Surrogate-model predictions

a film of Ga(111) on SrAs(10$\bar{1}$0) was studied in surrogate r2SCAN+rVV10 (remark: this method failed a lab check: work of separation), where its ideal work of separation equals 1.39 J m-2.
Within surrogate r2SCAN+rVV10, a film of CdTe(111)B on Li$_2$Te(111) is found to have an ideal work of separation of 0.68 J m-2.
Within surrogate r2SCAN+rVV10, Fm-3m ScSe(100) on Pm-3m FeRh(110) is found to have an ideal work of separation of 1.77 J m-2.
a film of NdSe(100) on CaCO$_3$(10$\bar{1}$4) was studied in surrogate r2SCAN+rVV10 (remark: this method failed a lab check: work of separation), where its ideal work of separation equals 0.73 J m-2.
Pd(111) on B-ended W2B(001) (CuAl2 structure) was studied in surrogate r2SCAN+rVV10 (remark: this method has passed no lab check, and failed one on pairs that react), where its ideal work of separation equals 4.35 J m-2.
Within surrogate r2SCAN+rVV10, a film of Nb$_2$B$_3$(010) on BaAu$_2$O$_4$(100) (remark: this method failed a lab check: work of separation) is found to have an ideal work of separation of 4.74 J m-2.
Within surrogate r2SCAN+rVV10, a film of TaSb$_2$(20$\bar{1}$) on Ar(111) (remark: this method failed a lab check: work of separation) is found to have an ideal work of separation of 0.14 J m-2.
a film of LaRh$_2$(111) on NdCd(100) was studied in surrogate r2SCAN+rVV10, where its ideal work of separation equals 2.81 J m-2.